Estimates for ideal, clean interfaces

| compound | method | remark | result |
|---|---|---|---|
| P63/mmc NiAs(10-10) on R32 Ni3Se2(01-12) | ML-r2SCAN+rVV10 | - | interface separation energy 1.08 J/m² |
| PrHg (110)/YRh2 (100) junction | ML-r2SCAN+rVV10 | - | interface separation energy 2.9 J/m² |
| NbP (001)/Lu (0001) junction | ML-r2SCAN+rVV10 | - | interface separation energy 3.9 J/m² |
| Cu3Au (111)/C-terminated ζ-Fe2N-type W2C (110) | ML-r2SCAN+rVV10 | this method has passed no lab check, and failed one on pairs that react | work of interfacial separation per unit area 2.69 J/m² |
| P6/mmm TaB2(0001) on P63/mmc MoTe2(0001) | ML-r2SCAN+rVV10 | this method failed a lab check: work of separation | interface separation energy 1.69 J/m² |
| Pt (111)/Ir2P (110) junction | ML-r2SCAN+rVV10 | - | interface separation energy 3.76 J/m² |
| Ca (100)/ZrSi (010) junction | ML-r2SCAN+rVV10 | - | interface separation energy 1.87 J/m² |
| Ta2GaC (0001)/HfTe2 (0001) junction | ML-r2SCAN+rVV10 | - | interface separation energy 1.45 J/m² |
| Pm-3m TiRu(111) on Fm-3m NiSi2(111) | ML-r2SCAN+rVV10 | - | interface separation energy 4.35 J/m² |
| AlB2 (0001)/CaTi2O4 (010) junction | ML-r2SCAN+rVV10 | - | interface separation energy 2.58 J/m² |
| P-3m1 Ta2C(01-11) on P63/mmc BaNiO3(10-10) | ML-r2SCAN+rVV10 | this method failed a lab check: work of separation | interface separation energy 3.03 J/m² |
| Pm-3m MgAu(110) on Pm-3m ScF3(110) | ML-r2SCAN+rVV10 | this method failed a lab check: work of separation | interface separation energy 0.71 J/m² |